Approximate values from a learned model for materials that may not exist (not simulated directly)

We ran an ML model of a dielectric-dependent hybrid+SOC on the Ba0.5Pb0.5Zr0.5Ge0.5O3/K0.5Na0.5Ta0.25Nb0.75O3 heterojunction grown on SrTiO3(001) (remark: this method failed a lab check) and found that its hole barrier from Ba0.5Pb0.5Zr0.5Ge0.5O3 into K0.5Na0.5Ta0.25Nb0.75O3 is 0.73 eV. When SrHfO3/Sr0.5Pb0.5SnO3 on Ca0.5Pb0.5HfO3(001) is calculated with an ML model of a dielectric-dependent hybrid+SOC (remark: this method failed a lab check), the hole barrier from SrHfO3 into Sr0.5Pb0.5SnO3 is -0.94 eV. When the β-AlGaO3/β-AlInxGa1−xO3 (x = 0.5) heterojunction grown on β-Al0.75Ga1.25O3(−201) is calculated with an ML model of a dielectric-dependent hybrid+SOC (remark: this method failed a lab check), the hole barrier from β-AlGaO3 into β-AlIn0.5Ga0.5O3 is -0.51 eV. We ran an ML model of a dielectric-dependent hybrid+SOC on the BaSnxGe1−xO3 (x = 0.5)/PbHfxSn1−xO3 (x = 0.25) heterojunction grown on SrZr0.75Sn0.25O3(001) (remark: this method failed a lab check) and found that its hole barrier from BaSn0.5Ge0.5O3 into PbHf0.25Sn0.75O3 is -0.64 eV.